Surrogate-model predictions

* Pm-3m ScAl3(111) on P-3m1 Pr2O3(0001): ML-estimated r2SCAN+rVV10 (remark: this method failed a lab check: work of separation) interfacial work of separation 1.28 J/m2
* ZnSe(110) [F-43m] covered by Y2BiO2(001) [I4/mmm]: ML-estimated r2SCAN+rVV10 (remark: this method failed a lab check: work of separation) interfacial work of separation 1.65 J/m2
* ZrOS(100) [P2_13] covered by Cr(100) [Im-3m]: ML-estimated r2SCAN+rVV10 (remark: this method failed a lab check: work of separation) interfacial work of separation 2.12 J/m2
* TiAl3(101) [I4/mmm] covered by Mg(10-11) [P6_3/mmc]: ML-estimated r2SCAN+rVV10 interfacial work of separation 2.1 J/m2
* Mg2Sn(111) [Fm-3m] covered by GaSb(111)A [F-43m]: ML-estimated r2SCAN+rVV10 interfacial work of separation 0.94 J/m2
* ZrRu(110) [Pm-3m] covered by NbRh3(100) [Pm-3m]: ML-estimated r2SCAN+rVV10 interfacial work of separation 4.53 J/m2
* BaSrTi2O6(100) [I4mm] [perovskite (110)] covered by HfRu(110) [Pm-3m]: ML-estimated r2SCAN+rVV10 (remark: this method failed a lab check: work of separation) interfacial work of separation 2.39 J/m2
* P4/mmm CoPt(001) on Pnma K2SO4(001): ML-estimated r2SCAN+rVV10 (remark: this method failed a lab check: work of separation) interfacial work of separation 0.16 J/m2